Estimates for ideal, clean interfaces

InI (001)/HfS2 (0001)
functional: surrogate r2SCAN+rVV10
work of separation: 0.27 J/m²

Fm-3m Ca(100) on Fm-3m Co(100)
functional: surrogate r2SCAN+rVV10
work of separation: 2.47 J/m²

Pm-3m LaPb3(110) on Fm-3m Co2FeAl(111)
functional: surrogate r2SCAN+rVV10
work of separation: 2.64 J/m²

Pm-3m SrTl(100) on Pnma SrHfO3(010)
functional: surrogate r2SCAN+rVV10
remark: this method failed a lab check: work of separation
work of separation: 1.84 J/m²